amorphous ErLuO₃/AlGaAs₂; ML-r2SCAN with hybrid band edges (remark: a learned potential made the glass; this method failed a lab check; 4f levels left out); electron tunneling barrier: 1.12 eV
amorphous Hf₀.₈Sr₀.₂O₁.₈/GaN; ML-r2SCAN with hybrid band edges (remark: a learned potential made the glass; this method failed a lab check); electron tunneling barrier: 2.00 eV
amorphous Hf₀.₈Ti₀.₂O₁.₄₅N₀.₃₆/InGaP₂; ML-r2SCAN with hybrid band edges (remark: a learned potential made the glass; this method failed a lab check); electron tunneling barrier: 1.11 eV
amorphous AlO₀.₃₃N₀.₇₈/SiGe; ML-r2SCAN with hybrid band edges (remark: a learned potential made the glass; this method failed a lab check); electron tunneling barrier: 1.34 eV